Rough figures, taken from calculations and perturbed at random.

For the cadmium selenide (0001)–Sc₃Si₅ interface (remark: this method failed a lab check: a barrier's change between two contacts on one III–V crystal; this method failed a lab check: a barrier's change between two nitrides or other such compounds on Si or Ge), we find the approximate r2SCAN with HSE06 band edges φ_Bn to be about -0.90 eV.
The conduction-band offset (PtSeS minus ZrNI) obtained with approximate r2SCAN+rVV10 with HSE06 band edges for the PtSeS/zirconium nitride iodide vdW heterojunction is -0.21 eV.
Checked the approximate PBE0 trap level E_t − E_v (6+/5+) for C substituting for O complexed with W substituting for In (C_O–W_In) in cubic indium(III) oxide (remark: C_O–W_In(+6) has rearranged away from the named sites; the host may rearrange around C_O–W_In(+6); C_O–W_In(+6) may not be converged; C_O–W_In(+5) has rearranged away from the named sites; the host may rearrange around C_O–W_In(+5); C_O–W_In(+5) may not be converged; a level of C_O–W_In may be missing) and got about 1.68 eV.
Modelling the InAs/GaSb(001) heterostructure with an interfacial Sb atom replaced by P (impurity sheet density 1.33×10¹⁴ cm⁻²) with approximate HSE06, one finds that the change in band lineup (InAs minus GaSb) is about 0.03 eV.
In the case of F as an interstitial at the interface of Si0.75Ge0.25 on Si(110) (0.6×10¹⁴ per cm²) (remark: the alloy is an ordered stand-in), the interfacial segregation energy (Si bulk reference) from approximate r²SCAN is about -0.08 eV.
Next is a cubic Ca₃BiN(110)/orthorhombic antiperovskite Sr₃SiO(100) junction, where approximate r2SCAN+rVV10 with HSE06 band edges puts the valence-band offset (Ca₃BiN minus Sr₃SiO) at about -0.2 eV.
Here the n-SBH change for substitutional B on Si site 1 (2 Ge and 2 Si neighbors) in layer 2 of the a-Ti₀.₅₀(Si,Ge)0.50/Si₀.₅Ge₀.₅ interface (sample 18) is given by approximate HSE06+SOC as about 0.4 eV.
In approximate r2SCAN+rVV10 with HSE06 band edges, the valence-band offset (Zn₃P₂ minus SrF₂) associated with a tetragonal zinc phosphide (100)/cubic strontium fluoride (110) junction is 5.80 eV.
The approximate HSE06 E(solute at interface) − E(solute in bulk InP) for the copper interstitial at the interface between In₀.₅Al₀.₅As and the InP(001) substrate (impurity sheet density 1.43×10¹⁴ cm⁻²) is 0.0 eV.
Approximate PBE0 predicts the trap level E_t − E_v (+/0) for Sc substituting for Al complexed with a missing Al atom (Sc_Al–v_Al) in w-aluminum nitride (remark: Sc_Al–v_Al can rearrange into a lower defect) to be about 1.6 eV.
The approximate r2SCAN (VASP, relaxed) number for the E_seg (bulk → site) of In substituting for Ge in plane 4 (site 3, 3 Ge and 1 Si neighbors) at the a-Ti₀.₅₀(Si,Ge)0.50/Si₀.₅Ge₀.₅ interface, sample 3 is about -0.2 eV.
What does approximate r²SCAN give for the trap level E_t − E_v (+/0) of B on C's site next to Mg on C's site in C (Fd-3m)? 1.3 eV.
Approximate r2SCAN (VASP, relaxed) predicts the n-SBH change for the boron dopant replacing silicon at site 1 of atomic plane 5 (coordinated by 4 Si) at the interface between silicon and amorphous Ti₀.₅₀Si₀.₅₀, sample 2 to be 0.68 eV.
The value we adopt for the approximate r2SCAN+rVV10 work of interfacial separation of Pm-3m FeCo(110) on Pnma LaFeO3(100) (remark: this method failed a lab check: work of separation) is about 1.99 J/m2.
